Estimated by a model fitted to DFT

Formula & Functional & Remark & Result \\
\hline
TaB(001)/LuMg(100) & estimated r²SCAN+rVV10 & - & separation work 3.15 J m⁻² \\
LaCu$_{2}$(0001)/NiS(10$\bar{1}$1) & estimated r²SCAN+rVV10 & - & separation work 3.28 J m⁻² \\
P41212 MgAs4(100) on Pna21 ZnGeN2(010) & estimated r²SCAN+rVV10 & - & separation work 0.95 J m⁻² \\
Fe(110) deposited on ZrN(110) & estimated r²SCAN+rVV10 & this method has passed no lab check, and failed one on pairs that react & ideal work of separation (W$_{sep}$) 3.79 J m⁻² \\
ZrSi(010)/ScRh$_{3}$(100) & estimated r²SCAN+rVV10 & - & separation work 6.23 J m⁻² \\
HfGe$_{2}$(001)/Ba$_{3}$SnO(110) & estimated r²SCAN+rVV10 & - & separation work 1.09 J m⁻² \\
Tm(10$\bar{1}$0)/Pt(110) & estimated r²SCAN+rVV10 & - & separation work 5.62 J m⁻² \\
SrGa$_{4}$(112)/LuNiSb(100) & estimated r²SCAN+rVV10 & this method failed a lab check: work of separation & separation work 1.92 J m⁻² \\
R-3m PtCoO2(0001) on Pm-3n Mo3Ge(111) & estimated r²SCAN+rVV10 & - & separation work 5.7 J m⁻² \\
Ag$_{2}$F(10$\bar{1}$0)/SrO(100) & estimated r²SCAN+rVV10 & this method failed a lab check: work of separation & separation work 1.11 J m⁻² \\
GeSe(100)/Sm$_{2}$O$_{2}$S(0001) & estimated r²SCAN+rVV10 & - & separation work 0.49 J m⁻² \\
P-6m2 MoC(10-10) on P63/mmc Ta2AlC(0001) & estimated r²SCAN+rVV10 & - & separation work 6.15 J m⁻² \\
LaGaO$_{3}$(100)/K$_{2}$SiF$_{6}$(110) & estimated r²SCAN+rVV10 & - & separation work 0.54 J m⁻² \\
YCo$_{5}$(10$\bar{1}$0)/tetragonal GeO$_{2}$(100) & estimated r²SCAN+rVV10 & this method failed a lab check: work of separation & separation work 2.18 J m⁻² \\
Pbam Ru5Si3(110) on Fdd2 Sr3As4(010) & estimated r²SCAN+rVV10 & this method failed a lab check: work of separation & separation work 2.35 J m⁻² \\
Fm-3m ThSe(100) on Fm-3m RbCl(100) & estimated r²SCAN+rVV10 & this method failed a lab check: work of separation & separation work 0.2 J m⁻² \\
Rh(001) deposited on CdF$_{2}$(110) & estimated r²SCAN+rVV10 & this method failed a lab check: a work of adhesion's change between two substrates & ideal work of separation (W$_{sep}$) 1.42 J m⁻² \\
InF$_{3}$(01$\bar{1}$2)/MgGeN$_{2}$(010) & estimated r²SCAN+rVV10 & - & separation work 2.03 J m⁻² \\
Sm(0001)/InSb(110) & estimated r²SCAN+rVV10 & this method failed a lab check: work of separation & separation work 1.83 J m⁻² \\
Ccce AuSn4(001) on P-3m1 Ba5Ta4O15(0001) & estimated r²SCAN+rVV10 & this method failed a lab check: work of separation & separation work 0.51 J m⁻² \\
Zr$_{2}$Se(010)/Nd(0001) & estimated r²SCAN+rVV10 & - & separation work 2.34 J m⁻² \\
KCuO$_{2}$(010)/InGaN$_{2}$(010) [wurtzite (10-10)] & estimated r²SCAN+rVV10 & - & separation work 0.55 J m⁻² \\
Ru(0001)/SnSe(100) [Pnma] & estimated r²SCAN+rVV10 & this method failed a lab check: work of separation & separation work 1.79 J m⁻² \\
Ga(001)/ZrSe$_{3}$(001) & estimated r²SCAN+rVV10 & this method failed a lab check: work of separation & separation work 0.68 J m⁻² \\
I41/amd WB(112) on Fm-3m ThSe(100) & estimated r²SCAN+rVV10 & - & separation work 2.36 J m⁻² \\
ScB$_{2}$(11$\bar{2}$0)/MgSiN$_{2}$(010) & estimated r²SCAN+rVV10 & this method failed a lab check: work of separation & separation work 2.43 J m⁻² \\
P-3m1 Cs2PtC2(10-10) on P-3m1 Ho2O2Se(01-11) & estimated r²SCAN+rVV10 & - & separation work 0.33 J m⁻² \\
Fm-3m Au(100) on Pm-3m Ti3AlN(100) & estimated r²SCAN+rVV10 & - & separation work 3.79 J m⁻² \\
Hf(0001)/Cr$_{3}$C$_{2}$(101) & estimated r²SCAN+rVV10 & - & separation work 5 J m⁻² \\
CoSn(10$\bar{1}$0)/TiC(100) & estimated r²SCAN+rVV10 & - & separation work 2.22 J m⁻² \\
AgMg(110) deposited on CoSi$_{2}$(110) & estimated r²SCAN+rVV10 & this method has passed no lab check, and failed one on pairs that react & ideal work of separation (W$_{sep}$) 2.27 J m⁻² \\
Mo$_{5}$Ge$_{3}$(101)/TiAl$_{3}$(112) & estimated r²SCAN+rVV10 & - & separation work 3.42 J m⁻² \\